Surrogate-model predictions

1. zinc-blende ZnS (F-43m), Ta in place of one Zn atom paired with a Zr atom occupying a Zn site: ML-estimated HSE06 (remark: shallow levels aren't counted) transition level above valence band (+2/+1) 1.79 eV
2. In0.5Ga0.5As, with In and Ga in alternate (001) planes (the real alloy is mostly random), Zr occupying one Ga site directly beside Li occupying one In site: ML-estimated HSE06 binding energy associated with Li_In(-2) + Zr_Ga(+1) → Li_In–Zr_Ga(-1) 0.6 eV